# Output of a DFT surrogate for real and hypothetical materials (not calculations)

Calculations on a-As0.11Te0.19S0.7 with an ML model of a learned potential yield a mass density ρm of 3.21 g cm⁻³.

Calculations on a-Si0.07As0.3Sb0.13Te0.5 with an ML model of a learned potential yield a mass density ρm of 5.31 g cm⁻³.

With an ML model of a learned potential, we obtain for a-Ge0.37As0.26Se0.37 a mass density ρm of 4.63 g cm⁻³.

With an ML model of a learned potential, we obtain for a-Al0.53Ge0.28Ta0.14La0.05O1.78 a mass density ρm of 4.19 g cm⁻³.